Machine-learning estimates, not calculations

We ran estimated HSE06 on a nearest-neighbor Mn_i–O_Hf pair in monoclinic hafnium(IV) oxide (remark: shallow levels aren't counted) and found that its transition level above valence band (+1/0) is 2.79 eV.
We ran ML-HSE06 on a nearest-neighbor Sc_Al–C_O pair in rhombohedral lanthanum aluminium oxide in R-3c and found that its binding energy (positive if they attract) (C_O(+4) + Sc_Al(0) → C_O–Sc_Al(+4)) is 0.3 eV.